orthorhombic perovskite-structured YAlO3 (001)/Ni (001) interface | ML-r2SCAN+rVV10 with HSE06 band edges | n-SBH: 3.47 eV
Ca3Zn3W2O12 in Ia-3d, no. 230 | ML-r2SCAN | formation energy per atom: -2.53 eV per atom
YMnO4(0 0 1) slab in I4_1/a, no. 88, from the bulk band edges | ML-r2SCAN+U | ionisation energy: 6.72 eV
Ga2O3 (0001) (R-3c)/CdS (110) (F-43m) interface | ML-r2SCAN+rVV10 with HSE06 band edges | band offset VBM(film) − VBM(substrate): -1.29 eV